According to ML-GGA-PBEsol, the (01-13) surface plane of trigonal Y<sub>2</sub>V<sub>6</sub>Cu<sub>3</sub>Ru<sub>4</sub>Rh (space group P3m1, No. 156) has a work function of 4.00 eV. At the ML-r²SCAN+rVV10 level, bilayer MoMnSeO6 (remark: this method failed a lab check) shows a work of separation of 0.473 J/m².